Estimates for ideal, clean interfaces

Cmc21 Ag5SbS4(110) on P4/nmm LiOH(001); estimated r²SCAN+rVV10; work of separation 0.18 J/m²
Ru(0001)/MoN(101̄1) (δ-MoN structure); estimated r²SCAN+rVV10 (remark: this method has passed no lab check, and failed one on pairs that react); work of separation 4.05 J/m²
LaCuO₂(011̄2)/CuGaS₂(110) interface; estimated r²SCAN+rVV10; work of separation 0.61 J/m²
CrGeTe₃(0001)/LaOF(101) interface; estimated r²SCAN+rVV10; work of separation 0.43 J/m²